At the ML-DFT-r2SCAN level, AlCo8Sc8Sn3 (C2/c, No. 15) shows an estimated band gap of 0.00 eV.

According to ML-r2SCAN+rVV10, AlCl4H20O24P (I-4, No. 82) has an energy of formation of -1.07 eV/atom.

At the ML-r2SCAN+rVV10 level, Pnma Co2Si(100) on I-42d CuAlS2(110) (remark: this method failed a lab check) shows a work of separation of 2.35 J/m².

At the ML-r2SCANh level, LiNa2Nb2O6Ta (Cmcm, No. 63) shows an estimated band gap of 2.36 eV.

According to ML-r2SCAN+rVV10, cubic LiCl(100) on cubic CoSi2(111) (remark: this method failed a lab check) has a work of separation of 0.34 J/m².

According to ML-DFT-HSE06, tin substituting for indium in ordered AgInSe1.5S0.5 (C2, No. 5) (remark: further charges may be stable) has a transition level above valence band (+1/0) of 1.15 eV.

At the ML-DFT-r2SCAN level, Ge4La2Pd3Rh (P-3, No. 147) shows an energy of formation of -0.88 eV/atom.

According to ML-DFT-r2SCAN, CuGa2Sc2 (P4/mbm, No. 127) has a plasma frequency of 3.61 eV.